Estimates, from a fitted model

Columns: ML-estimated thermal conductivity [W m⁻¹ K⁻¹]; ML-estimated volume per atom V₀ [Å³]; ML-estimated Young's modulus E [GPa]; ML-estimated enthalpy of formation [eV/atom]
O3PrY: 2.4, 14.81, 180, -3.84
CoSbTe: 5.4, 20.6, 160, -0.26
Al2Mn: 19, 14.20, 180, -0.22
BaP2Se6 (P21/c): 1.0, 28.4, 26, -0.71
IrLiSe2: 3.3, 18.10, 90, -0.72
Gd6O23Si7: 2.7, 12.32, 140, -3.51
BiOSbSe2 (P4/nmm): 1.0, 23.1, 64, -0.66
La4Mn2P5: 2.0, 22.6, 100, -1.42